compound  theory  remark  predicted optical gap E_opt from Tauc extrapolation [eV]
amorphous Al68La18Hf14 oxynitride with 16% N  ML-r2SCAN with HSE06's shift  a learned potential made the glass; this method failed a lab check  4.79
amorphous Ti58Cu22La11Zr9 oxide  ML-r2SCAN with HSE06's shift  a learned potential made the glass; this method failed a lab check  3.92
silicon aluminum germanium oxide glass (Al/(Si+Al+Ge) = 0.2, Ge/(Si+Al+Ge) = 0.15)  ML-r2SCAN with HSE06's shift  a learned potential made the glass; this method failed a lab check  5.77
InAlON glass (27.1 at.% In, 17.3 at.% Al, 33.3 at.% O and 22.2 at.% N)  ML-r2SCAN with HSE06's shift  a learned potential made the glass; this method failed a lab check  2.25
TaAlON glass (22.4 at.% Ta, 11.5 at.% Al, 51.5 at.% O and 14.5 at.% N)  ML-r2SCAN with HSE06's shift  a learned potential made the glass; this method failed a lab check  3.79
aluminum tantalum oxide glass (Al0.82Ta0.18O1.68)  ML-r2SCAN with HSE06's shift  a learned potential made the glass; this method failed a lab check  5.11
titanium niobium hafnium oxide glass (Nb/(Ti+Nb+Hf) = 0.16, Hf/(Ti+Nb+Hf) = 0.14)  ML-r2SCAN with HSE06's shift  a learned potential made the glass; this method failed a lab check  4.07
amorphous Ge50Te25S25  ML-r2SCAN with HSE06's shift  a learned potential made the glass; this method failed a lab check  0.52
amorphous Ge18Ga60S22  ML-r2SCAN with HSE06's shift  a learned potential made the glass; this method failed a lab check  0.81
aluminum titanium tantalum oxide glass (Ti/(Al+Ti+Ta) = 0.24, Ta/(Al+Ti+Ta) = 0.24)  ML-r2SCAN with HSE06's shift  a learned potential made the glass; this method failed a lab check  4.37
Se-As-Ge glass (34 at.% As and 30 at.% Ge, balance Se)  ML-r2SCAN with HSE06's shift  a learned potential made the glass; this method failed a lab check  0.98
P-S-As-Te glass (13 at.% S, 6 at.% As and 5 at.% Te, balance P)  ML-r2SCAN with HSE06's shift  a learned potential made the glass; this method failed a lab check  1.34
Ag-Se-S glass (28 at.% Se and 23 at.% S, balance Ag)  ML-r2SCAN with HSE06's shift  a learned potential made the glass; this method failed a lab check  1.04
amorphous Zr50Ti33La17 oxide  ML-r2SCAN with HSE06's shift  a learned potential made the glass; this method failed a lab check  4.44
HfON glass (41.9 at.% Hf, 7 at.% O and 51.2 at.% N)  ML-r2SCAN with HSE06's shift  a learned potential made the glass; this method failed a lab check  2.79
scandium germanium oxide glass (Ge/(Sc+Ge) = 0.46)  ML-r2SCAN with HSE06's shift  a learned potential made the glass; this method failed a lab check  5.08
tellurium zinc silicon hafnium oxide glass (Te0.82Zn0.1Si0.04Hf0.04O1.9)  ML-r2SCAN with HSE06's shift  a learned potential made the glass; this method failed a lab check  3.65
phosphorus gallium zinc oxide glass (Ga/(P+Ga+Zn) = 0.28, Zn/(P+Ga+Zn) = 0.11)  ML-r2SCAN with HSE06's shift  a learned potential made the glass; this method failed a lab check  5.84
tantalum germanium hafnium zinc oxide glass (Ge/(Ta+Ge+Hf+Zn) = 0.22, Hf/(Ta+Ge+Hf+Zn) = 0.19, Zn/(Ta+Ge+Hf+Zn) = 0.12)  ML-r2SCAN with HSE06's shift  a learned potential made the glass; this method failed a lab check  4.89
tin hafnium indium oxide glass (Hf/(Sn+Hf+In) = 0.19, In/(Sn+Hf+In) = 0.15)  ML-r2SCAN with HSE06's shift  a learned potential made the glass; this method failed a lab check  2.73
tellurium calcium oxide glass (Te0.82Ca0.18O1.82)  ML-r2SCAN with HSE06's shift  a learned potential made the glass; this method failed a lab check  3.66
titanium tellurium oxide glass (Ti0.67Te0.33O2)  ML-r2SCAN with HSE06's shift  a learned potential made the glass; this method failed a lab check  3.68
silicon boron oxide glass (B/(Si+B) = 0.31)  ML-r2SCAN with HSE06's shift  a learned potential made the glass; this method failed a lab check  8.22
amorphous Al oxynitride with 16% N  ML-r2SCAN with HSE06's shift  a learned potential made the glass; this method failed a lab check  4.88
Se-Ge-P-Ga glass (24 at.% Ge, 17 at.% P and 7 at.% Ga, balance Se)  ML-r2SCAN with HSE06's shift  a learned potential made the glass; this method failed a lab check  1.34
TiON glass (38.5 at.% Ti, 30.8 at.% O and 30.8 at.% N)  ML-r2SCAN with HSE06's shift  a learned potential made the glass; this method failed a lab check  2.86
amorphous Hf94Ge6 oxide  ML-r2SCAN with HSE06's shift  a learned potential made the glass; this method failed a lab check  5.40
Te-Ge-Cr glass (33 at.% Ge and 16 at.% Cr, balance Te)  ML-r2SCAN with HSE06's shift  a learned potential made the glass; this method failed a lab check  0.66
amorphous As32Sb25Ag43  ML-r2SCAN with HSE06's shift  a learned potential made the glass; this method failed a lab check  0.54
zinc lead zirconium oxide glass (Pb/(Zn+Pb+Zr) = 0.33, Zr/(Zn+Pb+Zr) = 0.21)  ML-r2SCAN with HSE06's shift  a learned potential made the glass; this method failed a lab check  3.06
Se-As-Sb glass (11 at.% As and 7 at.% Sb, balance Se)  ML-r2SCAN with HSE06's shift  a learned potential made the glass; this method failed a lab check  1.38
amorphous Si72Ti17Co11 oxide  ML-r2SCAN with HSE06's shift  a learned potential made the glass; this method failed a lab check  4.79